# Learned estimates of DFT results

[ML-DFT (r2SCAN)] SrMg₂WN₄ (Pbca): static dielectric constant = 11.8
[ML-DFT (r2SCAN)] amorphous SiO₂/HfO₂ stack with an oxide layer whose cations are 75% yttrium and 25% uranium (remark: a learned potential made the glass; this method failed a lab check; the HfO2 is largely crystalline): threshold shift = -0.282 V
[ML-hybrid DFT (HSE06)] PuP₂IO₈(110) surface (Cc), from the bulk band edges: ionization energy = 7.84 eV
[ML-DFT (r2SCAN)] AgLiHfO3 (Cmcm): predicted band gap = 2.56 eV
[ML-DFT (r2SCAN)] V5CoMn4 (P4/mmm): plasma frequency = 3.73 eV
[ML-r²SCAN+rVV10 with HSE06 band edges] PdBi₂/1L PbI₂ contact (remark: this method failed a lab check): electron barrier = -0.31 eV
[ML-DFT (r2SCAN)] Ni₂BeTe₂ (P2₁/m): predicted band gap = 0.00 eV
[ML-DFT (r2SCAN)] Sc₄Fe₃Co₂Os₃ (P3m1): formation energy = -0.27 eV/atom